## La2Sn3O9 (P63/m)
ML-r2SCAN results
electron mass (along c): 0.43 m_e

## CdAl2O4 (R-3m)
ML-r2SCAN results
electron mass (along c): 0.45 m_e

## BaSrZnP2 (Cmc21)
ML-r²SCAN+rVV10 results
electron mass (along c): 0.54 m_e

## Na3Li3ZnCl8 (R-3m)
ML-r2SCAN results
electron mass (along c): 0.59 m_e

## Pa2Tl4Br7Cl7 (P-3m1)
ML-r2SCAN results
electron mass (along c): 30 m_e

## Ba2BeS3 (P3221)
ML-r²SCAN+rVV10 results
electron mass (along c): 0.57 m_e

## Li2CaTiF8 (I-4)
ML-r2SCAN results
electron mass (along c): 34 m_e

## K2BiGaO6 (I4/m)
ML-r2SCAN results
electron mass (along c): 0.60 m_e

## SrPtCl6 (R-3m)
ML-r²SCAN+rVV10 results
electron mass (along c): 0.82 m_e

## La3BiO6 (Cmc21)
ML-r²SCAN+rVV10 results
electron mass (along c): 2.07 m_e

## BaOsVO6 (P312)
ML-r2SCAN results
electron mass (along c): 16.1 m_e

## Gd6Y2Te9S3 (C2)
ML-r2SCAN results
electron mass (along c): 0.85 m_e

## HoSnO4 (I41/a)
ML-r²SCAN+U results
electron mass (along c): 1.75 m_e

## Cs3K6Ag9B8As2P12 (R-3m)
ML-r²SCAN+rVV10 results
electron mass (along c): 0.87 m_e

## HfTiMnZnO6 (P-1)
ML-r²SCAN+U results
electron mass (along c): 6.0 m_e

## Ir3WO6 (R-3)
ML-r²SCAN+U results
electron mass (along c): 1.78 m_e

## CdBeSe2 (P2)
ML-r2SCAN results
electron mass (along c): 0.216 m_e

## CaHo2ZnO5 (Pnma)
ML-r2SCAN results
electron mass (along c): 0.54 m_e

## K2Zn3Se4 (P2/c)
ML-r²SCAN+rVV10 results
electron mass (along c): 0.233 m_e

## RbCsB2Br8 (R-3m)
ML-r²SCAN+rVV10 results
electron mass (along c): 1.30 m_e

## La2SnO2S3 (Pnma)
ML-r2SCAN results
electron mass (along c): 0.75 m_e

## TlPaBr6 (P-31c)
ML-r²SCAN+rVV10 results
electron mass (along c): 27.6 m_e

## SmMo2O7Br (P2/c)
ML-r2SCAN results
electron mass (along c): 1.09 m_e

## CsTl2MoBr8 (P2/m)
ML-r²SCAN+U+rVV10 results
electron mass (along c): 1.68 m_e

## BaZn4S5 (C2221)
ML-r²SCAN+rVV10 results
electron mass (along c): 0.39 m_e

## Ta2Bi5Ru2Se3Cl3 (P3m1)
ML-r²SCAN+rVV10 results
electron mass (along c): 1.52 m_e

## Sn10H12N6O (P21)
ML-r²SCAN+rVV10 results
electron mass (along c): 1.19 m_e

## NpTiBiO6 (P312)
ML-r2SCAN results
electron mass (along c): 11.5 m_e

## Nd6Zn3H6Se8O25 (P2/m)
ML-r²SCAN+U results
electron mass (along c): 2.60 m_e

## CaAl2Se4 (Cccm)
ML-r2SCAN results
electron mass (along c): 0.73 m_e

## Ba3SrTc2N6 (P-3m1)
ML-r2SCAN results
electron mass (along c): 2.23 m_e

## SbHCl6 (P-1)
ML-r²SCAN+rVV10 results
electron mass (along c): 1.40 m_e